Machine-learning estimates for known or invented materials.

| formula | symmetry | method | density of electronic states at ε_F [per eV per atom] |
|---|---|---|---|
| S2 Sc1 Y1 | #5 | ML-r2SCAN | 0.357 |
| Ba2 Sn1 Zn1 | #11 | ML-r2SCAN | 0.124 |
| Ag1 Hf1 Pt2 | #31 | ML-r2SCAN | 0.319 |
| La2 Ni17 Pd17 Sr2 | #59 | ML-r2SCAN | 0.75 |
| La2Ga3Si9Pt12 | Cm | ML-r2SCAN | 0.254 |
| Fe13 Pr6 Sb1 | #189 | ML-r2SCAN | 0.72 |
| S9 Se15 Sn3 V14 | #216 | ML-r2SCAN | 0.392 |
| Ag3 Al4 Ca2 Zn1 | #115 | ML-r2SCAN | 0.429 |
| In3Au3Sb2 | C2/m | ML-r2SCAN | 0.358 |
| Nb6Ga7 | R-3m | ML-r2SCAN | 0.529 |
| Cu1 Ni4 Zn3 | #51 | ML-r2SCAN | 0.447 |
| Ag1 Cu3 Ga12 Ge6 La3 | #160 | ML-r2SCAN | 0.219 |